Estimates, from a fitted model

ML-estimated electrical resistivity [μΩ-cm]
Sb<sub>0.34</sub>In<sub>0.66</sub> | 29.8
Sc3Se4 [C2/m] | 71
NiGeAs2 | 68
BaIn<sub>9</sub>Fe<sub>2</sub> [P6/mmm, no. 191] | 138
Al<sub>2</sub>Pd | 8.3